Estimates for ideal, clean interfaces

- Fddd Ag2SeO4(111) on a P4/nmm PbClF(001) substrate: surrogate r²SCAN+rVV10 ideal work of separation (W_sep) 0.41 J/m²
- P4/nmm PrOCl(001) on a P-4m2 AlGaAs2(001) [zincblende (100)] substrate: surrogate r²SCAN+rVV10 ideal work of separation (W_sep) 0.48 J/m²